Machine-learning estimates, not calculations

compound	symmetry	system	theory	remark	result
IGZO	P2/m, no. 10	Li–Y defect pair (Li_Zn–Y_In), ordered alloy	ML-hybrid DFT (HSE06)	shallow levels aren't counted	transition level below conduction band (0/-1) 2.37 eV
gallium(III) arsenide	-	F–Se defect pair (F_As–Se_As)	ML-estimated hybrid DFT (HSE06)	shallow levels aren't counted	transition level below conduction band (+1/-1) 0.32 eV
HZO	Pc, no. 7	As–Y defect pair (As_Zr–Y_Zr), ordered alloy	ML-predicted hybrid DFT (HSE06)	shallow levels aren't counted	transition level below conduction band (-2/-4) 0.71 eV
C	Fd-3m	N on C's site next to interstitial Li	ML-hybrid DFT (HSE06)	shallow levels aren't counted	transition level below conduction band (+1/0) 2.99 eV
bixbyite In2O3	Ia-3	S on O's site next to a vacancy of In	ML-estimated hybrid DFT (HSE06)	shallow levels aren't counted	transition level below conduction band (+3/+2) 0.92 eV
monoclinic hafnium dioxide	P2_1/c, no. 14	F–Ni defect pair (F_i–Ni_i)	ML-predicted hybrid DFT (HSE06)	shallow levels aren't counted	transition level below conduction band (-1/-2) 0.14 eV